Machine-learning estimates for materials that may not exist (not simulated directly):

We ran ML-r²SCAN+U on Sr2La6Cu3TiO16 [No. 65] and found that its net magnetic moment is 0.000 μB per atom.

We ran ML-r2SCAN on AgAuO2 [No. 63] (temperature: 300 K) and found that its tunnelling percent of conductivity is 2.9.